a-Ge0.56In0.24Te0.2 | ML-r²SCAN+rVV10 (remark: a learned potential made the glass) | volumetric mass density 5.77 g/cc
a-Si0.46Zr0.41Al0.11Hf0.02O1.94 | ML-r²SCAN+rVV10 (remark: a learned potential made the glass) | volumetric mass density 3.74 g/cc
amorphous Mo0.48Zr0.46Cu0.03Si0.03 alloy | ML-r²SCAN (remark: a learned potential made the glass) | volumetric mass density 7.94 g/cc
a-S0.58As0.2Ge0.13Hf0.09 | ML-r²SCAN+rVV10 (remark: a learned potential made the glass) | volumetric mass density 3.54 g/cc
amorphous Si57Zr27Y9B7 oxide | ML-r²SCAN+rVV10 (remark: a learned potential made the glass) | volumetric mass density 3.32 g/cc
amorphous Co83Ca17 oxide | ML-r²SCAN+rVV10 (remark: a learned potential made the glass) | volumetric mass density 5.07 g/cc
a-Zn0.73Al0.14In0.13O1.13 | ML-r²SCAN+rVV10 (remark: a learned potential made the glass) | volumetric mass density 5.38 g/cc
amorphous Fe0.69B0.12W0.11Ni0.08 alloy | ML-r²SCAN (remark: a learned potential made the glass) | volumetric mass density 9.38 g/cc